trigonal UNaKBr6 (space group P-31c, #163); ML-r2SCAN+U; hole mass 22.2 m_e
triclinic C6H10ClO5Ge (space group P-1, #2); ML-r2SCAN+rVV10; hole mass 7.5 m_e
monoclinic Ca4SiBr2Cl2 (space group C2/m, #12); ML-r2SCAN+rVV10; hole mass 0.82 m_e
C9H12N6O5 (space group P-1); ML-r2SCAN+rVV10; hole mass 10.2 m_e
trigonal SnNi7O16 (space group P-3m1, #164); ML-r2SCAN+U; hole mass 4.8 m_e
cubic VCr3MgS8 (space group P-43m, #215); ML-DFT (r2SCAN); hole mass 3.05 m_e
monoclinic K2TeSe4 (space group C2/m, #12); ML-r2SCAN+rVV10; hole mass 0.70 m_e
triclinic C20H12Zn3Ge14S6 (space group P-1, #2); ML-r2SCAN+rVV10; hole mass 1.48 m_e
cubic Al8ScLa7O24 (space group Pm-3m, #221); ML-DFT (r2SCAN); hole mass 1.63 m_e
tetragonal LaBe2CuSe4 (space group I41/a, #88); ML-r2SCAN, averaged at 300 K, over all directions; mean hole mass 0.74 mₑ
NaAlGeSb4Te9 (space group Amm2); ML-r2SCAN+rVV10; hole mass 0.302 m_e
monoclinic ScAgSrSe3 (space group P21/m, #11); ML-DFT (r2SCAN); hole mass 0.69 m_e
orthorhombic Mo2U3CeNa6O20 (space group Pna21, #33); ML-DFT (r2SCAN); hole mass 4.4 m_e
tetragonal AgAcOSe (space group P4/nmm, #129); ML-DFT (r2SCAN); hole mass 0.75 m_e
triclinic Mo5Sn3Cr2F32 (space group P-1, #2); ML-r2SCAN+U; hole mass 15.4 m_e
CrF4 (space group Fdd2); ML-DFT (r2SCAN); hole mass 19.4 m_e